| compound | method | remark | electron barrier [eV] |
|---|---|---|---|
| monolayer GeSe on Ni(111) | ML-r2SCAN+rVV10 with HSE06 band edges | this method failed a lab check | 0.9 |
| Ir(110)/1L TiS<sub>3</sub> | ML-r2SCAN+rVV10 with HSE06 band edges | this method failed a lab check | 0.2 |
| Ir(111)/1L ZrS<sub>2</sub> | ML-r2SCAN+rVV10 with HSE06 band edges | this method failed a lab check | 0.7 |
| Ta(110)/1L SnSe<sub>2</sub> | ML-r2SCAN+rVV10 with HSE06 band edges | this method failed a lab check | 0.6 |
| PtTe/1L Bi<sub>2</sub>Se<sub>3</sub> | ML-r2SCAN+rVV10 with HSE06 band edges | this method failed a lab check | -0.5 |
| monolayer ZrSe2 on Hf(0001) | ML-r2SCAN+rVV10 with HSE06 band edges | this method failed a lab check | 0.4 |
| Mo(100)/1L α-In<sub>2</sub>Se<sub>3</sub> (tetrahedral In down) | ML-r2SCAN+rVV10 with HSE06 band edges | this method failed a lab check | 0.4 |
| In(101)/1L PtSe<sub>2</sub> | ML-r2SCAN+rVV10 with HSE06 band edges | this method failed a lab check | 0.6 |
| VTe<sub>2</sub>/1L phosphorene | ML-r2SCAN+rVV10 with HSE06 band edges | this method failed a lab check | 1.0 |
| WSi<sub>2</sub>(110)/1L PdS<sub>2</sub> | ML-r2SCAN+rVV10 with HSE06 band edges | this method failed a lab check | 0.7 |
| PdTe<sub>2</sub>/1L GaTe | ML-r2SCAN+rVV10 with HSE06 band edges | this method failed a lab check | 1.0 |
| In(001)/1L MoTe<sub>2</sub> | ML-r2SCAN+rVV10 with HSE06 band edges | this method failed a lab check | 0.5 |
| monolayer HfS2 on Ta(110) | ML-r2SCAN+rVV10 with HSE06 band edges | this method failed a lab check | 0.5 |
| Ni(100)/1L SnO | ML-r2SCAN+rVV10 with HSE06 band edges | this method failed a lab check | 1.9 |
| Td-MoTe<sub>2</sub>/1L GaSe | ML-r2SCAN+rVV10 with HSE06 band edges | this method failed a lab check | 1.3 |
| Cu(100)/1L ZrNCl | ML-r2SCAN+rVV10 with HSE06 band edges | this method failed a lab check | 0.1 |
| Sb(01-12)/1L GaTe | ML-r2SCAN+rVV10 with HSE06 band edges | this method failed a lab check | 0.6 |
| Mo(110)/1L ZrS<sub>3</sub> | ML-r2SCAN+rVV10 with HSE06 band edges | this method failed a lab check | 0.0 |
| ZrC(100)/1L MoSe<sub>2</sub> | ML-r2SCAN+rVV10 with HSE06 band edges | this method failed a lab check | 0.3 |
| Ta(111)/1L PbI<sub>2</sub> | ML-r2SCAN+rVV10 with HSE06 band edges | this method failed a lab check | -0.1 |
| NbS<sub>2</sub>/1L GaSe | ML-r2SCAN+rVV10 with HSE06 band edges | this method failed a lab check | 2.5 |
| 1T-TaS<sub>2</sub>/1L GeS | ML-r2SCAN+rVV10 with HSE06 band edges | this method failed a lab check | 1.9 |
| Cu<sub>3</sub>Au(111)/1L SnSe | ML-r2SCAN+rVV10 with HSE06 band edges | this method failed a lab check | 0.8 |
| monolayer HfSe2 on IrTe2 | ML-r2SCAN+rVV10 with HSE06 band edges | this method failed a lab check | 0.3 |